Machine-learning estimates, not calculations

Task: estimate the surrogate r²SCAN+rVV10 result for P63/mmc Nb2GaC(0001) on P63/mmc Co(10-10).
Answer: ideal work of separation 4.65 J m⁻²

Task: estimate the surrogate r²SCAN+rVV10 result for Bi2GeO5(100) (Cmc2_1) with a NaMgF3(010) (Pnma) overlayer.
Answer: ideal work of separation 1.18 J m⁻²

Q: What does surrogate r²SCAN+rVV10 give for CuAlO2(01-12) (R-3m) with a Nb3B2(100) (P4/mbm) overlayer (remark: this method failed a lab check: work of separation)?
A: The ideal work of separation is 1.89 J m⁻².

Task: estimate the surrogate r²SCAN+rVV10 result for TiO(001) (C2/m) with a Nb(110) (Im-3m) overlayer.
Answer: ideal work of separation 2.82 J m⁻²

Task: estimate the surrogate r²SCAN+rVV10 result for SrHg(111) (Pm-3m) with a MoN(11-20) (P6_3mc) overlayer.
Answer: ideal work of separation 2.19 J m⁻²

Task: estimate the surrogate r²SCAN+rVV10 result for Ni3C(10-14) (R-3c) with a CoPt(100) (P4/mmm) overlayer.
Answer: ideal work of separation 4.6 J m⁻²

Task: estimate the surrogate r²SCAN+rVV10 result for Ag(001) on TaC(110) (rock salt structure) (remark: this method has passed no lab check, and failed one on pairs that react).
Answer: ideal work of separation 2.5 J m⁻²

Q: What does surrogate r²SCAN+rVV10 give for SrSn2As2(0001) (R-3m) with a NbN(10-11) (P-6m2) overlayer?
A: The ideal work of separation is 1.64 J m⁻².